# ML estimates for possibly hypothetical materials (not simulated directly)

Ti$_2$In$_5$/4H-SiC(000$\bar{1}$) Schottky contact | ML-r2SCAN with HSE06 band edges (remark: this method failed a lab check) | n-type SBH 1.68 eV
Ba$_5$Ta$_4$O$_{15}$ (space group P$\bar{3}$m1, No. 164), Ta-site Zn, defect formation energy minimized over growth conditions | ML-r2SCAN with HSE06 band edges (remark: further charges may be stable) | formation energy for E$_F$ in the middle of the band gap 0.43 eV
CaSmCuO$_3$Cl (space group P4/nmm, No. 129) | ML-DFT (r2SCAN) | m$_h$* 0.51 m0
a-B$_{46}$Fe$_{33}$Ni$_{21}$ | ML-DFT (r2SCAN) (remark: a learned potential made the glass) | energy of formation from the elements -0.06 eV/atom
Mo(110) bonded to In$_2$O$_3$(0001) (corundum structure) | ML-r2SCAN+rVV10 (remark: this method failed a lab check) | work of separation 1.95 J m⁻²
Im-3m V(110) on Pnma Sr3GeO(100) | ML-r2SCAN+rVV10 with HSE06 band edges (remark: this method failed a lab check) | n-type SBH 0.61 eV
Bi$_4$As$_2$Se$_3$ (space group P$\bar{3}$m1, No. 164), H at an interstitial site | an ML model of the study of a defect (r2SCAN+rVV10, against HSE06's band edges) (remark: further charges may be stable) | ΔH$_f$ of the defect at E$_F$ = E$_{VBM}$ + E$_g$/2 in its most favorable growth limit 0.91 eV
Y2Ta4Al3C3 (space group C2/c) | ML-DFT (r2SCAN) | E$_{form}$ -0.62 eV/atom
PtAl$_2$/AlAs(001) Schottky contact | ML-DFT (r2SCAN) | interfacial energy σ 1.09 J m⁻²
Zn$_2$Al$_3$CrO$_8$ (space group R$\bar{3}$m, No. 166) | ML-DFT (r2SCAN) | m$_e$* 1.56 m0
Nd$_4$N$_2$Te$_3$ (space group C2/c, No. 15), at T = 300 K | ML-DFT (r2SCAN) | isotope-pure lattice thermal conductivity (LTC) 1.51 W/(m K)
CdIn$_2$Br$_2$F$_2$ (space group C2/m, No. 12) | ML-r2SCAN+rVV10 | m$_h$* 1.15 m0
Ba5Ca6Ga27PtRh6 (space group P6/mmm) | ML-PBEsol with spin–orbit coupling | ρ(300 K) 65 μΩ-cm
Fe$_4$RuIr$_5$(112) (space group P$\bar{4}$m2, No. 115) | ML-DFT (r2SCAN) | WF 5.04 eV
X$_1$-La$_2$SiO$_5$(010)/tetragonal SnO$_2$(100) heterojunction, coincidence cell 2 | ML-r2SCAN+rVV10 with HSE06 band edges | valence band offset of La$_2$SiO$_5$ with respect to SnO$_2$ 0.85 eV
stack with a mixed oxide of promethium (75%) and titanium (25%) between amorphous SiO$_2$ and amorphous HfO$_2$ | ML-DFT (r2SCAN) (remark: a learned potential made the glass; this method failed a lab check; the HfO2 is largely crystalline) | ΔV$_{th}$ -0.407 V
ordered LiSi$_{1.5}$Ge$_{0.5}$Sb$_{2.25}$P$_{0.75}$ (space group Cmc2$_1$, No. 36), at T = 300 K | ML-DFT (r2SCAN) | isotope-pure lattice thermal conductivity (LTC) 2.92 W/(m K)
Rh$_3$AuAl$_4$ (space group P4/mmm, No. 123) | ML-r2SCAN, quasi-harmonic to first order | mean linear thermal expansion coefficient at 300 K from r2SCAN 10.4 ppm/K
Sr$_5$Hf$_2$Ti$_2$Sn$_4$O$_{21}$ (space group C2, No. 5) | ML-DFT (r2SCAN) | total (electronic + ionic) dielectric constant 22.0
Cs4Rb6LaBiAu12S14 (space group Fdd2) | ML-r2SCAN and r2SCAN+rVV10 | clamped-ion dielectric permittivity ε(∞) 4.69
Na$_5$Mn$_5$Ge$_{10}$Bi$_3$P$_2$ (space group P1, No. 1) | ML-DFT (r2SCAN) | E$_{form}$ -0.16 eV/atom
ScAs/H-terminated diamond(001) Schottky contact | ML-DFT (r2SCAN) | interfacial energy σ 1.66 J m⁻²
ZrSi2B12 (space group Pnma) | ML-DFT (r2SCAN) | compression modulus 190 GPa
Os$_2$Ti$_3$V(PO$_4$)$_6$ (space group P1, No. 1) | ML-r2SCAN+U | m$_e$* 32 m0
AuPt$_2$O$_4$ (space group I4$_1$/a, No. 88) | ML-HSE06 with spin-orbit coupling | estimated band gap 0.05 eV
Sn$_4$As$_3$/O-terminated diamond(111) Schottky contact | ML-r2SCAN with HSE06 band edges (remark: this method failed a lab check) | n-type SBH 4.08 eV
CuC4N10H10Br2 (space group P-1) | ML-r2SCAN+rVV10 | m$_e$* 21.9 m0
HfTaN3 (space group Cm) | ML-DFT (r2SCAN) | E$_{form}$ -1.51 eV/atom
Pd(111) bonded to SiC(110) (zinc blende structure) | ML-r2SCAN+rVV10 with HSE06 band edges | n-type SBH 0.89 eV
RbPO$_3$ (space group Pnma, No. 62) | ML-DFT (r2SCAN) | total (electronic + ionic) dielectric constant 5.14
LiAlCuAs$_4$ (space group P$\bar{1}$, No. 2) | ML-r2SCAN+rVV10 | estimated band gap 0.08 eV
orthorhombic KCuO$_2$(010) on top of cubic YP(100) | ML-r2SCAN+rVV10 (remark: this method failed a lab check) | work of separation 0.27 J m⁻²